Approximate values: calculated results with some random noise added.

Modelling the W0.75Mo0.25Te2/bismuth oxybromide vdW heterojunction (remark: unreliable, as it has next to no gap; this method failed a lab check: barrier for holes) with approximate r2SCAN+rVV10 with HSE06 band edges, one finds that the VBO (BiOBr relative to Mo0.25W0.75Te2) is about -3.0 eV.
The short answer is that the approximate r2SCAN+rVV10 with HSE06 band edges VBO (MoTe2 relative to MoSTe) for the MoSTe/molybdenum ditelluride vdW heterojunction (remark: this method failed a lab check: barrier for holes) is 0.29 eV.
Approximate r2SCAN+rVV10 with HSE06 band edges VBO (MoSTe relative to Mo0.75W0.25Te2) for the W0.25Mo0.75Te2/MoSTe vdW heterojunction (remark: this method failed a lab check: barrier for holes): 0.19 eV.
When the palladium disulfide/tungsten diselenide vdW heterojunction (remark: this method failed a lab check: barrier for holes) is treated with approximate r2SCAN+rVV10 with HSE06 band edges, the VBO (WSe2 relative to PdS2) is 0.63 eV.
We report the approximate r2SCAN+rVV10 with HSE06 band edges VBO (PtTeSe relative to ZrS3) for ZrS3 on PtTeSe (remark: this method failed a lab check: barrier for holes) as about 1.03 eV.
Note on WSi2N4 on GeSe (remark: this method failed a lab check: barrier for holes): VBO (GeSe relative to WSi2N4) with approximate r2SCAN+rVV10 with HSE06 band edges is 1.4 eV.
Going by approximate r2SCAN+rVV10 with HSE06 band edges, the VBO (GeBi2Te4 relative to GaSe) for the gallium selenide/GeBi2Te4 vdW heterojunction (remark: this method failed a lab check: barrier for holes) should be 0.96 eV.
As for PtSSe on PdS2 (remark: this method failed a lab check: barrier for holes), the VBO (PdS2 relative to PtSSe) with approximate r2SCAN+rVV10 with HSE06 band edges comes out at about -0.68 eV.
The approximate r2SCAN+rVV10 with HSE06 band edges prediction for the VBO (CdI2 relative to BiOCl) of the bismuth oxychloride/cadmium iodide vdW heterojunction (remark: this method failed a lab check: barrier for holes) is 1.3 eV.
Within approximate r2SCAN+rVV10 with HSE06 band edges, the VBO (WSeS relative to BiTeBr) for BiTeBr on WSeS (remark: this method failed a lab check: barrier for holes) comes to 0.90 eV.
As for PtSTe on ZrS2 (remark: unreliable, as it has next to no gap; this method failed a lab check: barrier for holes), the VBO (ZrS2 relative to PtSTe) with approximate r2SCAN+rVV10 with HSE06 band edges comes out at about -2.12 eV.
